ML-r²SCAN+rVV10 predicts that orthorhombic SrHfO3(001) on an orthorhombic SrTa2O6(100) substrate (remark: this method failed a lab check) has a work of separation of 2.83 J/m².
ML-r²SCAN+D3 gives melt-quenched amorphous Sc–Te (12 at.% Sc and 88 at.% Te) (remark: a learned potential made the glass) a formation energy of -0.08 eV/atom.